Estimates for ideal, clean interfaces

orthorhombic Sr3GeO (010) on a rhombohedral NaRhO2 (10-14) substrate | estimated r²SCAN+rVV10 | work of separation: 1.1 J/m^2
cubic Ca (110) on a cubic ZrN (100) substrate | estimated r²SCAN+rVV10 | work of separation: 1.1 J/m^2
B1 LaBi (100) on a cubic PtSn2 (110) substrate | estimated r²SCAN+rVV10 | work of separation: 1.1 J/m^2
TiAl(101) on MgB-ended MgB2(10−14) (aluminium diboride structure) | estimated r²SCAN+rVV10 (remark: this method has passed no lab check, and failed one on pairs that react) | work of separation: 2.7 J/m^2
face-centered cubic Al (111) on a hexagonal Ti2InN (0001) substrate | estimated r²SCAN+rVV10 | work of separation: 3.7 J/m^2
cubic Pd3Sn (110) on a cubic ScAl3 (111) substrate | estimated r²SCAN+rVV10 | work of separation: 3.4 J/m^2
cubic VN (100) on a rhombohedral Pt2Te3 (0001) substrate | estimated r²SCAN+rVV10 | work of separation: 0.7 J/m^2
cubic Ir (110) on a tetragonal BaTiO3 (100) substrate | estimated r²SCAN+rVV10 (remark: this method failed a lab check: work of separation) | work of separation: 2.2 J/m^2
cubic VN (100) on a tetragonal Cu2ZnSiTe4 (001) substrate | estimated r²SCAN+rVV10 (remark: this method failed a lab check: work of separation) | work of separation: 1 J/m^2
orthorhombic HfSi (210) on a pyroxene-type BiGaO3 (100) substrate | estimated r²SCAN+rVV10 (remark: this method failed a lab check: work of separation) | work of separation: 1.9 J/m^2
F-43m SiGe(110) on P212121 Ag2SiO3(001) | estimated r²SCAN+rVV10 | work of separation: 2.2 J/m^2
tetragonal SnO2 (101) on an orthorhombic GdScO3 (110) substrate | estimated r²SCAN+rVV10 | work of separation: 2.3 J/m^2
tetragonal Zr3Si (100) on an orthorhombic InI (010) substrate | estimated r²SCAN+rVV10 (remark: this method failed a lab check: work of separation) | work of separation: 1.6 J/m^2
orthorhombic Zr3AlN (001) on a trigonal MgAl2C2 (0001) substrate | estimated r²SCAN+rVV10 (remark: this method failed a lab check: work of separation) | work of separation: 2.3 J/m^2
orthorhombic PdGe (111) on a body-centered cubic W (110) substrate | estimated r²SCAN+rVV10 | work of separation: 3.7 J/m^2
Re (0001) on tetragonal zirconia-type ZrO2 (001) | estimated r²SCAN+rVV10 (remark: this method failed a lab check: a work of adhesion's change between two substrates) | work of separation: 1.5 J/m^2
Fm-3m Pd(100) on F-43m AlAs(110) | estimated r²SCAN+rVV10 (remark: this method failed a lab check: work of separation) | work of separation: 3 J/m^2
B2 TbZn (110) on a C49 ZrSi2 (021) substrate | estimated r²SCAN+rVV10 | work of separation: 2.4 J/m^2
Fm-3m Mg2Ge(111) on I4/mmm Nd2O2Te(103) | estimated r²SCAN+rVV10 | work of separation: 0.8 J/m^2
cubic ZrRh3 (100) on a δ-TaNi3 (010) substrate | estimated r²SCAN+rVV10 | work of separation: 4.9 J/m^2
orthorhombic Fe3Al2Si4 (010) on a face-centered cubic Al (111) substrate | estimated r²SCAN+rVV10 | work of separation: 2.4 J/m^2
face-centered cubic Au (110) on a CdI2-type PdTe2 (0001) substrate | estimated r²SCAN+rVV10 | work of separation: 1.4 J/m^2
Nb (110) on Mo5Si3 (101) | estimated r²SCAN+rVV10 (remark: this method has passed no lab check, and failed one on pairs that react) | work of separation: 4.5 J/m^2
CuPd (110) on LiNbO3 (11−20) | estimated r²SCAN+rVV10 (remark: this method failed a lab check: a work of adhesion's change between two substrates) | work of separation: 0.9 J/m^2